Formula	Symmetry	Functional	Ideal solar cell efficiency for a 0.5 μm thick absorber with direct absorption only [%]
K3NpF8	#36	ML-r2SCAN shifted to the HSE06 gap	0.5
CsSrP	#81	ML-r2SCAN+rVV10 shifted to the HSE06 gap	11.7
PaSe2I	#59	ML-r2SCAN+rVV10 shifted to the HSE06 gap	26.5
NaMg2InF8	#65	ML-r2SCAN shifted to the HSE06 gap	0.0
RaTb2PdO5	#127	ML-r2SCAN shifted to the HSE06 gap	0.0
C2H8Cl3LiN	#15	ML-r2SCAN+rVV10 shifted to the HSE06 gap	0.0
Rb2GeO2S	#12	ML-r2SCAN shifted to the HSE06 gap	0.0
W3Te2Se4	#63	ML-r2SCAN+rVV10 shifted to the HSE06 gap	21.1